# Values estimated by a neural network for materials that may not exist

With ML-r2SCAN, from the Fermi surface, we obtain for ThIn₃ (P6₃/mmc, no. 194) a directionally averaged Drude plasma energy of 4.51 eV.
With ML-r2SCAN+rVV10, we obtain for HgSe₂ (R3̄m, no. 166) a ħω_p of 2.04 eV.